Within ML-r²SCAN with HSE06 band edges, a Ni5Ga3 contact to GaAs(100) (remark: this method failed a lab check) is found to have a φBn of 0.69 eV.
Y2Ni3PdAl4 (P-4m2, no. 115) was studied in ML-r2SCAN, where its estimated band gap equals 0.00 eV.